Estimates from a network trained on simulations:

* AlAsSb (Sb fraction 0.625)–In0.1875Al0.375Ga0.4375Sb heterointerface grown on AlSb(001): ML-HSE06 + SOC (remark: this method failed a lab check) barrier height for electrons going from AlAs0.375Sb0.625 to In0.1875Al0.375Ga0.4375Sb 0.11 eV
* GaAs/In0.0625Ga0.9375P on GaP(110): ML-HSE06 + SOC (remark: this method failed a lab check) barrier height for electrons going from GaAs to In0.0625Ga0.9375P 0.24 eV
* In0.375Ga0.625As0.25P0.75–Ge heterointerface grown on GaAs(001): ML-HSE06 + SOC (remark: this method failed a lab check) barrier height for electrons going from In0.375Ga0.625As0.25P0.75 to Ge -0.11 eV
* In0.125Al0.5Ga0.375As–AlGaAs (Al fraction 0.5) heterointerface grown on GaAs(001): ML-HSE06 + SOC (remark: this method failed a lab check) barrier height for electrons going from In0.125Al0.5Ga0.375As to Al0.5Ga0.5As 0.06 eV